Machine-learning estimates, not calculations

Within ML-predicted r²SCAN+rVV10, I41/amd Mo2N(001) on P6/mmm YSi2(10-11) is found to have a work per unit area to separate the interface into two free surfaces of 2.2 J/m².
Within ML-predicted r²SCAN+rVV10, Im-3m Ra(110) on P42/mnm ZnF2(100) (remark: this method failed a lab check: work of separation) is found to have a work per unit area to separate the interface into two free surfaces of 1.6 J/m².